Values estimated by a neural network for real and hypothetical materials

With ML-DFT-r2SCAN, we obtain for a (0 0 1)-oriented PtCr₂As₂ surface (space group I4/mmm, #139) a surface energy of 0.74 J/m^2.
Calculations on a (0 0 1)-oriented Tl₂ZnPdF₆ surface (space group P4/mmm, #123) with ML-r2SCAN+D4 yield a surface energy of 0.38 J/m^2.
With ML-DFT-r2SCAN, we obtain for a (10-14)-oriented Y₃Mg₂Sc₃Ga₄ surface (space group R-3m, #166) a surface energy of 1.28 J/m^2.
Calculations on a (1 1 2)-oriented zirconia surface (space group I4/mmm, #139) with ML-DFT-r2SCAN yield a surface energy of 0.83 J/m^2.
Calculations on a (2-1-11)-oriented Zn₆Ga₂O₉ surface (space group P-31m, #162) with ML-DFT-r2SCAN yield a surface energy of 0.94 J/m^2.
Calculations on the (001) surface of BiCdO2Br (space group Amm2) with ML-r2SCAN+D4 yield a surface energy of 0.35 J/m^2.
With ML-DFT-PBEsol, we obtain for a (10-10)-oriented Ti₂SiC MAX phase surface a surface energy of 2.08 J/m^2.
With ML-DFT-r2SCAN, we obtain for a (1 1 2)-oriented LaTiIr₂Ga surface (space group I-4m2, #119) a surface energy of 1.39 J/m^2.